Output of a DFT surrogate for possibly hypothetical materials.

Task: estimate the ML-r2SCAN+rVV10 result for Se55Fe37Sn8 glass (remark: a learned potential made the glass).
Answer: mass per unit volume 5.37 g/cc

Task: estimate the ML-r2SCAN+rVV10 result for amorphous Si52B29Al19 oxynitride with 41% N (remark: a learned potential made the glass).
Answer: mass per unit volume 2.54 g/cc

Q: What does ML-r2SCAN+rVV10 give for SiO2-P2O5-K2O glass (14.6 mol% P2O5 and 12.7 mol% K2O, balance SiO2) (remark: a learned potential made the glass)?
A: The mass per unit volume is 2.28 g/cc.

Task: estimate the ML-r2SCAN+rVV10 result for Si0.62B0.17Y0.11Al0.1O0.56N0.84 glass (remark: a learned potential made the glass).
Answer: mass per unit volume 3.06 g/cc